Machine-learning estimates for real and hypothetical materials:

an ML model of a dielectric-dependent hybrid + spin-orbit coupling predicts that the β-(In0.125Ga0.875)2O3/β-(In0.25Ga0.75)2O3 interface on β-Ga2O3(001) (remark: this method failed a lab check) has a VBO (β-In0.25Ga1.75O3 relative to β-In0.5Ga1.5O3) of -0.12 eV.
ML-r2SCAN predicts that Ga6RhCoBa2 (R-3m) has a free-carrier plasma frequency of 2.01 eV.